These calculated values have been blurred a little, so none is exact.

Approximate r2SCAN | Re migration by the vacancy mechanism in NiSi2 (Fm-3m, fluorite-type, on Ni's site, paired with a vacancy of Ni) (remark: The final single points moved r2SCAN's barrier by +0.30 eV, so it depends on the k-points, or on which electronic state a run finds; In r2SCAN the search met a form with two or more host atoms on other elements' sites, 2.6 eV under the path's top; The r2SCAN search in 96 sites also met a path whose top is at only about 2.8 eV) | highest transition state energy for dopant hopping | about 4.8 eV
Modelling Fe migration by the vacancy mechanism in Al2O3 (R-3c, corundum, on Al's site, paired with a vacancy of Al, charge -3, unpaired electrons: 5) (remark: 1 of the search's elastic bands or relaxations gave no result, which could hide a lower path) with approximate HSE06, one finds that the highest transition state energy for dopant hopping is 2.88 eV.
Approximate r2SCAN highest transition state energy for dopant hopping for diffusion of W-site Sn via W vacancies in W: about 0.28 eV.
The approximate r2SCAN number for the highest transition state energy for dopant hopping of diffusion of Nb-site Au via Nb vacancies in Nb is about 1.75 eV.
Estimated highest transition state energy for dopant hopping for Hf migration by the vacancy mechanism in GaN (P63mc, wurtzite, on Ga's site, paired with a vacancy of Ga, charge -2) (approximate r2SCAN): about 2.30 eV.
